* P42/mnm RuO2(100) on Pnma BaCl2(001): ML-r2SCAN+rVV10 (remark: this method failed a lab check) separation work 0.7 J/m2